Estimated by a model fitted to DFT

| crystal | symmetry | case | theory | remark | result |
|---|---|---|---|---|---|
| sapphire (alumina) | - | iron-carbon pair (Fe_{Al}–C_{O}) | ML-HSE06 hybrid DFT | shallow levels aren't counted | trap depth Ec − Et (-1/0) 4.44 eV |
| wurtzite gallium nitride | - | zinc-nickel pair (Zn_{Ga}–Ni_{Ga}) | estimated HSE06 hybrid DFT | - | pair binding energy (positive means attraction) for Ni_{Ga}^-1 + Zn_{Ga}^-1 → (Ni_{Ga}–Zn_{Ga})^-2 -0.42 eV |
| monoclinic hafnium oxide | P21/c | tungsten-niobium pair (W_{Hf}–Nb_{Hf}) | estimated HSE06 hybrid DFT | shallow levels aren't counted | trap level Et − Ev (+2/+3) 2.67 eV |
| cubic zinc sulfide | - | cobalt-carbon pair (Co_{i}–C_{Zn}) | estimated HSE06 hybrid DFT | shallow levels aren't counted | trap level Et − Ev (-1/+1) 2.21 eV |
| SiC | F-43m | Bi migration by the vacancy mechanism, 3C, on Si's site, paired with a vacancy of Si, charge +2 | ML-HSE06 hybrid DFT | - | migration barrier 7.31 eV |
| diamond cubic silicon | - | manganese-nickel pair (Mn_{i}–Ni_{Si}) | ML-predicted HSE06 hybrid DFT | - | pair binding energy (positive means attraction) for Ni_{Si}^0 + Mn_{i}^+1 → (Ni_{Si}–Mn_{i})^+1 1.34 eV |
| cuprite cuprous oxide | - | hydrogen-gallium pair (H_{i}–Ga_{Cu}) | surrogate HSE06 hybrid DFT | - | pair binding energy (positive means attraction) for neutral defects -0.07 eV |
| wurtzite aluminum nitride | - | beryllium-vacancy pair (Be_{i}–V_{N}) | ML-HSE06 hybrid DFT | - | pair binding energy (positive means attraction) for V_{N}^0 + Be_{i}^+2 → (V_{N}–Be_{i})^+2 1.4 eV |
| zinc-blende SiGe | F-43m | Mg on Ge's site next to interstitial H, an ordered alloy | estimated HSE06 hybrid DFT | - | pair binding energy (positive means attraction) for neutral defects 1.7 eV |
| rock-salt magnesium oxide | - | interstitial carbon diffusion, doubly positive | surrogate r2SCAN meta-GGA | - | migration barrier 2.08 eV |
| monoclinic gallium oxide | - | tellurium-scandium pair (Te_{O}–Sc_{Ga}) | ML-predicted HSE06 hybrid DFT | - | pair binding energy (positive means attraction) for Sc_{Ga}^0 + Te_{O}^0 → (Sc_{Ga}–Te_{O})^0 -0.08 eV |
| zinc-blende gallium phosphide | F-43m | lithium-nitrogen pair (Li_{i}–N_{P}) | ML-HSE06 hybrid DFT | shallow levels aren't counted | trap level Et − Ev (-1/+1) 2.13 eV |